These calculated values have been blurred a little, so none is exact.

The predicted segregation energy from bulk Ge for interstitial F at the Ge/Si(111) interface (1.95×10¹⁴ per cm²) (remark: another sort of site lies lower), using approximate DFT (r2SCAN), is about 0.00 eV.
The approximate HSE06 with spin–orbit coupling conduction band offset of GaSb with respect to CdS0.375Se0.5625Te0.0625 for CdS0.375Se0.5625Te0.0625/GaSb on GaSb(110) (remark: this method failed a lab check: barrier for electrons) is 0.71 eV.
For interstitial sodium at the interface of GaAs grown on (110)-oriented germanium (1.46×10¹⁴ per cm²), the segregation energy from bulk Ge expected from approximate hybrid DFT (HSE06) is -0.12 eV.
Estimated metastable E(0/−) - E_VBM for the potassium-gallium pair (K_Sn–Ga_Sn) in alpha-SnO (P4/nmm) (approximate hybrid DFT (HSE06)): 0.53 eV.
Turning to N in Ta at 600 K, the approximate DFT (r2SCAN) minimum segregation energy amounts to about -0.8 eV.
In this work, the electron barrier height for F-43m cadmium selenide (100) covered by I41/amd yttrium disilicide (001) (remark: this method failed a lab check: a barrier's change between two metals on one substrate) at the approximate r2SCAN+rVV10 with HSE06 band edges level is about 0.3 eV.
Entry for the P42/mnm magnesium fluoride (100)/Fm-3m radium fluoride (110) interface: approximate r2SCAN+rVV10 with HSE06 band edges valence band offset of MgF2 with respect to RaF2 = -1.89 eV.
